{"compound": "Sr0.5Ca0.5ZrO3/KTa0.5Sb0.5O3 on KTaO3(001)", "method": "an ML model of a dielectric-dependent hybrid + spin-orbit coupling", "remark": "this method failed a lab check", "conduction band lineup (KTa0.5Sb0.5O3 measured from Sr0.5Ca0.5ZrO3) [eV]": -1.13}